Gd3ZnAlS7 (space group P63) was studied in ML-r²SCAN and HSE06, where its frequency ω of the strongest infrared-active mode equals 242 1/cm.

Within ML-r²SCAN+U+rVV10 and HSE06, Cl4Fe3I2 (space group P-3m1, trigonal) is found to have a frequency ω of the strongest infrared-active mode of 181 1/cm.